Machine-learning estimates, not calculations

We ran surrogate r2SCAN on diffusion of the Cl_C-Vac_C complex in SiC (P63mc) (4H, singly negative) and found that its migration barrier is 3.76 eV.
When Cl_i migration in MoS2 (P63/mmc) (bulk 2H, singly negative) is calculated with ML-estimated HSE06, the migration barrier is 0.96 eV.
When Te_i migration in SnO (P4/nmm) (tetragonal, net charge 0) is calculated with surrogate r2SCAN, the migration barrier is 0.69 eV.
We ran ML-predicted HSE06 on In_i migration in HfO2 (P21/c) (monoclinic, triply positive) and found that its migration barrier is 2.39 eV.
When Ti_i migration in Cu2O (Pn-3m) (cuprite, doubly positive) is calculated with estimated r2SCAN, the migration barrier is 0.72 eV.
We ran ML-estimated r2SCAN on Co_i migration in GeO2 (P3121) (α-quartz, net charge 0) and found that its migration barrier is 0.38 eV.
When Zn_i migration in TiO2 (I41/amd) (anatase, triply positive) is calculated with ML-r2SCAN, the migration barrier is 1.01 eV.
We ran ML-estimated HSE06 on Mn_i migration in GaAs (F-43m) (zinc-blende, net charge 0) and found that its migration barrier is 0.43 eV.
When Ge_i migration in WS2 (P63/mmc) (bulk 2H, net charge 0) is calculated with ML-r2SCAN, the migration barrier is 1.13 eV.
When diffusion of the Pd_N-Vac_N complex in ZrN (Fm-3m) (rock-salt) is calculated with surrogate r2SCAN, the migration barrier is 3.56 eV.
We ran surrogate r2SCAN on Pd_i migration in Ga2O3 (C2/m) (β-phase, doubly positive) and found that its migration barrier is 0.78 eV.
When diffusion of the B_Mg-Vac_Mg complex in MgO (Fm-3m) (rock-salt, singly negative) is calculated with ML-predicted r2SCAN, the migration barrier is 2.14 eV.